ML estimates for real and hypothetical materials (not simulated directly).

We ran ML-r²SCAN on the (110) surface of CaSiN2 in I-42d (from the bulk band edges) and found that its ionisation energy is 4.6 eV.
When AgSb(PO4)2 in P-3 is calculated with ML-r²SCAN (remark: without LO-TO splitting), the highest phonon wavenumber at q = 0 (without LO–TO splitting) is 1231 cm⁻¹.
We ran ML-r²SCAN on AgScW<sub>2</sub>O<sub>8</sub> in C2/c and found that its bulk modulus K is 129 GPa.
We ran ML-HSE on the (001) surface of Zr<sub>2</sub>Fe<sub>2</sub>InSb in I-42d (from the bulk band edges) and found that its ionisation energy is 4.1 eV.
When Au<sub>Zn</sub> in Zn<sub>2</sub>GaO<sub>2</sub>N in Cmc2<sub>1</sub> is calculated with ML-r2SCAN with HSE06 band edges (remark: further charges may be stable), the ε(+1/0) − E<sub>v</sub> is 1.0 eV.
We ran ML-r²SCAN on triclinic K₂Hf₂ZrSiCO₁₁ in P-1 and found that its static dielectric constant is 11.
When TiCrP in Amm2 is calculated with ML-r²SCAN, the predicted band gap is 0.0 eV.
We ran ML-r2SCAN, quasi-harmonic to first order on Ti<sub>3</sub>Cr<sub>3</sub>SiGe in Ia-3 and found that its α<sub>V</sub>/3 at room temperature (r2SCAN) is 10 ×10⁻⁶ K⁻¹.